Properties predicted by machine learning for materials that may not exist:

Q: What does ML-r²SCAN with HSE06's shift give for Sn22Ti22Ag5S51 glass (remark: a learned potential made the glass; this method failed a lab check)?
A: The predicted Eg (Tauc) is 1.53 eV.

Q: What does ML-r²SCAN give for C16H12O (space group P-1)?
A: The effective mass of holes is 7.9 m_0.